Hg0.3125Mg0.6875S0.5625Te0.4375/Al0.5In0.5As0.1875Sb0.8125 on Zn0.625Mg0.375Se(001) | ML-HSE06+SOC (remark: this method failed a lab check) | conduction band step from the first layer to the second layer 0.39 eV
melt-quenched amorphous Si₄₅Te₂₈Se₂₇ | ML-r2SCAN+rVV10 (remark: a learned potential made the glass) | gravimetric density 3.71 g/cm³